ML-r²SCAN+rVV10 predicts that Ba₂GdAl₅CoIr in P4/mmm, No. 123 has a formation energy per atom of -0.45 eV per atom.

ML-r2SCAN meta-GGA gives NbBi in P6₃/mmc, No. 194 a formation energy per atom of 0.15 eV per atom.

ML-r²SCAN+U+rVV10 predicts that Cu₂P₂O₇ in Fdd2, No. 43 has a formation energy per atom of -1.87 eV per atom.

ML-GGA-PBEsol gives Ba3NaN in Pm-3m a formation energy per atom of -0.26 eV per atom.

ML-r2SCAN meta-GGA predicts that PuMnGe in Pmn2₁, No. 31 has a formation energy per atom of -0.49 eV per atom.

ML-r2SCAN meta-GGA predicts that YScAl₇Cu₉ in F4̄3m, No. 216 has a formation energy per atom of -0.31 eV per atom.

ML-r2SCAN meta-GGA gives Ag₆SF₂ in P3̄1m, No. 162 a formation energy per atom of -0.52 eV per atom.

ML-r2SCAN meta-GGA predicts that La₂Br₆Cu in P3̄m1, No. 164 has a formation energy per atom of -1.83 eV per atom.

ML-optB86b-vdW predicts that Cu₃Ag₁₄Sb₃Te₂Se₉ in P4̄m2, No. 115 has a formation energy per atom of -0.04 eV per atom.

ML-r2SCAN meta-GGA gives CaRhIrO₆ in P3̄1c, No. 163 a formation energy per atom of -1.35 eV per atom.

ML-r2SCAN meta-GGA gives MgGe₂O₅ in Pbam, No. 55 a formation energy per atom of -2.12 eV per atom.

ML-r²SCAN+U predicts that Rb4CaV6O18 in R3c has a formation energy per atom of -2.53 eV per atom.

ML-r2SCAN meta-GGA gives Ca(IO3)2·H2O in P21/c a formation energy per atom of -1.06 eV per atom.

ML-HSE06 hybrid DFT predicts that Na₃MoN₃ in Pc, No. 7 has a formation energy per atom of -0.37 eV per atom.

ML-r2SCAN meta-GGA gives Ag₂Fe₄Sn₃Bi in P4̄m2, No. 115 a formation energy per atom of 0.22 eV per atom.

ML-r²SCAN+U predicts that TiVSiO₆ in P4₂nm, No. 102 has a formation energy per atom of -2.90 eV per atom.